Output of a DFT surrogate for known or invented materials (not calculations).

Within ML-r2SCAN+rVV10 with HSE06 band edges, BaWO4 (101) covered by Pd (111) is found to have a Schottky barrier to the conduction band of 3.2 eV.

the cubic Ta (111)/cubic Sc4C3 (110) interface was studied in ML-r2SCAN+rVV10 with HSE06 band edges (remark: this method failed a lab check), where its Schottky barrier to the conduction band equals 0.6 eV.